A fitted model's guesses for real and hypothetical materials.

ML-r2SCAN meta-GGA gives a neutral vacant N site (Va_N) in Sc3Zr2TiN6 (C2/m) (N-rich regime) a formation energy E_f of 4.0 eV.
ML-r2SCAN meta-GGA gives a neutral O vacancy in NiTeO3 (Pnma) (O-rich) a formation energy E_f of 3.2 eV.
ML-r2SCAN meta-GGA predicts that a neutral Si vacancy in Y2Ir3Si5 (Ibam) (Si-rich) has a formation energy E_f of 2.0 eV.
ML-r2SCAN+rVV10 gives a neutral vacant Ti site (Va_Ti) in CaTi2O5 (Pnma) (Ti-rich regime) a formation energy E_f of 13.4 eV.
ML-r2SCAN meta-GGA predicts that a neutral vacant Al site (Va_Al) in Sr11Sc3Al4 (Fm-3m) (Al-rich regime) has a formation energy E_f of 1.4 eV.
ML-r2SCAN+rVV10 gives a neutral vacant Tl site (Va_Tl) in TlGdS2 (R-3m) (Tl-rich regime) a formation energy E_f of 1.5 eV.
ML-r2SCAN meta-GGA predicts that a neutral vacant Au site (Va_Au) in Ca3AgAu2 (P2/m) (Au-rich regime) has a formation energy E_f of 1.5 eV.
ML-r2SCAN meta-GGA gives a neutral vacant Sc site (Va_Sc) in Sc2GeC (R-3m) (Sc-rich regime) a formation energy E_f of 4.9 eV.
ML-r2SCAN meta-GGA predicts that a neutral Te vacancy in Na4MgSi2Te6 (C2/m) (Te-rich) has a formation energy E_f of 1.9 eV.
ML-HSE06 hybrid DFT predicts that a neutral vacant O site (Va_O) in C5H4O2 (Pna21) (O-rich regime) has a formation energy E_f of 2.5 eV.
ML-r2SCAN meta-GGA predicts that a neutral vacant Ba site (Va_Ba) in Ba3RhSe5 (P63/mcm) (Ba-rich regime) has a formation energy E_f of 5.7 eV.
ML-r2SCAN+rVV10 predicts that a neutral Sb vacancy in CaSb2Te4 (R-3m) (Sb-rich) has a formation energy E_f of 1.3 eV.
ML-r2SCANh gives a neutral Te vacancy in Zn3In2Te6 (Cm) (Te-rich) a formation energy E_f of 1.8 eV.
ML-r2SCAN meta-GGA gives a neutral vacant Pm site (Va_Pm) in Pm3Si5 (Fdd2) (Pm-rich regime) a formation energy E_f of 3.7 eV.
ML-r2SCAN+rVV10 gives a neutral vacant In site (Va_In) in CuIn3Sb2Te2 (Fmm2) (In-rich regime) a formation energy E_f of 1.9 eV.
ML-r2SCAN meta-GGA gives a neutral vacant Ti site (Va_Ti) in Sr3Al3NbTi2O14 (P321) (Ti-rich regime) a formation energy E_f of 14.9 eV.
ML-r2SCAN meta-GGA gives a neutral O vacancy in Zn2SiO4 (I-42d) (O-rich) a formation energy E_f of 5.4 eV.
ML-r2SCAN meta-GGA predicts that a neutral S vacancy in Zr4SnS8 (R-3m) (S-rich) has a formation energy E_f of 3.5 eV.
ML-r2SCAN meta-GGA gives a neutral Mo vacancy in Mo3Sn2 (Pnma) (Mo-rich) a formation energy E_f of 0.6 eV.
ML-r2SCAN+rVV10 gives a neutral vacant Mg site (Va_Mg) in HgMg3Se4 (Pmn21) (Mg-rich regime) a formation energy E_f of 5.3 eV.
ML-r2SCAN meta-GGA predicts that a neutral vacant Sn site (Va_Sn) in YVSn (P4/nmm) (Sn-rich regime) has a formation energy E_f of 3.4 eV.
ML-r2SCAN meta-GGA predicts that a neutral vacant Ba site (Va_Ba) in Ba3SrRu2O9 (P-3m1) (Ba-rich regime) has a formation energy E_f of 8.0 eV.
ML-r2SCAN+rVV10 gives a neutral vacant S site (Va_S) in Y4GaS3 (R-3m) (S-rich regime) a formation energy E_f of 5.0 eV.
ML-r2SCAN meta-GGA predicts that a neutral Al vacancy in Ba2TiNbAl6 (Fm-3m) (Al-rich) has a formation energy E_f of 1.8 eV.
ML-r2SCAN+rVV10 gives a neutral Ag vacancy in RbAgMoSe3 (Cmcm) (Ag-rich) a formation energy E_f of 0.4 eV.
ML-r2SCAN meta-GGA gives a neutral vacant O site (Va_O) in SrMgSiO4 (Pnma) (O-rich regime) a formation energy E_f of 6.1 eV.
ML-r2SCAN meta-GGA gives a neutral vacant Sn site (Va_Sn) in Ba2Sn2Br9 (Pnma) (Sn-rich regime) a formation energy E_f of 1.9 eV.
ML-r2SCAN meta-GGA predicts that a neutral vacant Sn site (Va_Sn) in Sn7SiO16 (Pmm2) (Sn-rich regime) has a formation energy E_f of 11.5 eV.
ML-HSE06 hybrid DFT gives a neutral vacant O site (Va_O) in Mg2NdNbO6 (Pc) (O-rich regime) a formation energy E_f of 6.5 eV.
ML-r2SCAN meta-GGA gives a neutral vacant Pt site (Va_Pt) in UTa3Os2Pt (P21/c) (Pt-rich regime) a formation energy E_f of 3.7 eV.
ML-r2SCAN+rVV10 gives a neutral vacant Mo site (Va_Mo) in SnMo6Se5S9 (Cmm2) (Mo-rich regime) a formation energy E_f of 6.0 eV.
ML-r2SCAN+rVV10 gives a neutral vacant Te site (Va_Te) in Tl2Ag2UTe4 (C2/m) (Te-rich regime) a formation energy E_f of 2.0 eV.